## amorphous Ni98Hf2 oxide
ML-r²SCAN+rVV10 results
remark: a learned potential made the glass
bond length (mean): 2.085 angstrom

## non-crystalline C:H (15 at.% H, ρ = 1.945 g/cm³)
ML-r²SCAN+rVV10 results
remark: a learned potential made the glass
bond length (mean): 1.451 angstrom

## non-crystalline ITO (Sn:In = 66:34)
ML-r²SCAN+rVV10 results
remark: a learned potential made the glass
bond length (mean): 2.097 angstrom

## non-crystalline ZnInON (39.5 at.% Zn, 13.2 at.% In, 23.7 at.% O and 23.7 at.% N)
ML-r²SCAN+rVV10 results
remark: a learned potential made the glass
bond length (mean): 2.125 angstrom

## non-crystalline tantalum phosphorus germanium oxide (P/(Ta+P+Ge) = 0.22, Ge/(Ta+P+Ge) = 0.05)
ML-r²SCAN+rVV10 results
remark: a learned potential made the glass
bond length (mean): 1.873 angstrom

## non-crystalline tantalum boron oxide (Ta0.91B0.09O2.41)
ML-r²SCAN+rVV10 results
remark: a learned potential made the glass
bond length (mean): 1.925 angstrom

## non-crystalline Te-Se-In (13 at.% Se and 4 at.% In, balance Te)
ML-r²SCAN+rVV10 results
remark: a learned potential made the glass
bond length (mean): 2.800 angstrom

## non-crystalline hafnium scandium oxide (Sc/(Hf+Sc) = 0.31)
ML-r²SCAN+rVV10 results
remark: a learned potential made the glass
bond length (mean): 2.107 angstrom